These calculated values have been blurred a little, so none is exact.

Approximate HSE06 + SOC | the MgS$_{0.8125}$Te$_{0.1875}$–CdS heterointerface, strained to Zn$_{0.0625}$Mg$_{0.9375}$Se (001) | VBM of MgS$_{0.8125}$Te$_{0.1875}$ relative to CdS | 0.27 eV
Within approximate DFT-r2SCAN, the E$_{rel}$ (Si site, Si$_{0.5}$Ge$_{0.5}$ interior, main interface site = 0) for Bi_Ge or Bi_Si at the Si$_{0.5}$Ge$_{0.5}$/Ge(001) heterointerface (1.55×10¹⁴ cm⁻²) (remark: the alloy is an ordered stand-in) comes to about 0.00 eV.
Turning to a defect pair of the nickel interstitial and a selenium substitutional in Si, the approximate DFT-HSE06 binding energy (> 0 is attractive) for neutral defects amounts to 0.2 eV.
We consider Cu as an interstitial at the interface of Ge on Si(111) (1.95×10¹⁴ per cm²) (remark: another sort of site lies lower), for which the approximate DFT-HSE06 partitioning energy (bulk Ge minus bulk Si) is 0.44 eV.
